Machine-learned estimates follow: all values approximate what the named method would give, and none is a calculation or measurement. Some random noise has been added.

ML-r2SCAN+rVV10 | the Pd(001)/PdCoO$_{2}$(01-12) interface after the addition of 5.8 S atoms per square nanometre (remark: this method has passed no lab check, and failed one on pairs that react) | work of adhesion (energy per area to part the interface into relaxed surfaces, leaving the impurity where the energy is lower) | 0.9 J/m2
According to ML-r2SCAN+rVV10, the work of separation (relaxed separated slabs minus the joined interface, per unit area, with the impurity on its preferred side) for Pb(111) deposited over F at a dose of 9.0e14 cm^-2 on baddeleyite-type ZrO$_{2}$(-111) (remark: this method failed a lab check: a work of adhesion's change between two substrates) equals 1.3 J/m2.
ML-HSE06 puts the binding energy (positive if they attract) (between neutral defects) for Br on As's site next to Zr on In's site in CuAu-I ordered InGaAs2 (P-4m2, an ordered alloy) at -0.2 eV.
We consider the ScAl$_{3}$/Si(110) interface with an extra Ag atom between lattice sites (remark: an idealized interface), for which the ML-r2SCAN dopant segregation energy (best interface site relative to the semiconductor interior, negative if the interface is preferred) is about -2.00 eV.
Here the segregation energy per atom (most stable interface position minus a position inside the semiconductor) for As occupying one Si site at the Si(111) face beneath a layer of Re (hcp) (remark: an idealized interface) is given by ML-r2SCAN as about -0.6 eV.
For a film of Ir(111) on YF$_{3}$(111) with 0.44 ML of N at the interface (remark: not checked against measurements), the work of adhesion (energy per area to part the interface into relaxed surfaces, leaving the impurity where the energy is lower) expected from ML-r2SCAN is 0.27 J/m2.
For the segregation energy (final minus initial energy as the dopant leaves the semiconductor interior for the best interface site) of a single Mn interstitial at the interface between MoNi$_{4}$ and Si(111) (remark: an idealized interface), ML-r2SCAN yields -1.8 eV.
Using ML-r2SCAN, we find that the segregation energy (minimum dopant energy over interface sites minus its energy within the semiconductor) for substitutional Al sitting between the LaNi$_{3}$ (relaxed from COD 1539220) film and the Si(111) surface (remark: an idealized interface) is about -0.92 eV.
With the ML-r2SCAN+rVV10 functional, the separation energy per unit area (after relaxation, impurity kept on the side that minimizes the energy) for TiSi(210) covered first with 2.7e14 Ti atoms per square centimetre and then with Sb(0001) (remark: this method has passed no lab check, and failed one on pairs that react) works out to about 1.4 J/m2.
For the Al(111)/B-terminated ZrB$_{2}$(0001) junction incorporating Cl at an areal density of 4.9 nm^-2 (remark: this method has passed no lab check, and failed one on pairs that react), the ML-r2SCAN+rVV10 film-substrate work of separation (including relaxation, with the impurity remaining on the surface where it is more stable) is 2.1 J/m2.
Within the ML-r2SCAN approximation, the interfacial segregation energy (energy at the preferred interface site, taking the semiconductor interior as zero) for one N atom in an interstitial position at the buried interface of a-SnO$_{2}$-covered Si(100) (remark: an idealized interface; a learned potential made the glass) takes the value about -0.7 eV.
